Machine-learning estimates, not calculations

We ran ML-predicted r2SCAN on the interstitial Ge atom in charge state -2 in Al2O3 (C2/m) (θ-phase) and found that its migration energy is 0.62 eV.